| Crystal | Symmetry | System | Theory | Result |
|---|---|---|---|---|
| ZrPt$_5$Co intermetallic | No. 65 | - | ML-DFT (r2SCAN) | predicted bandgap energy 0.00 eV |
| Cs2Y4BeTl3F19 | I4/mcm | (001) surface | ML-DFT (r2SCAN) | ionization potential 6.24 eV |
| ScAlGe$_3$O$_9$(10$\bar{1}$) slab | No. 2 | - | ML-DFT (r2SCAN) | ionization potential 7.57 eV |
| PdPt5Al | P4/mmm | (001) surface | ML-DFT-PBEsol | WF 5.21 eV |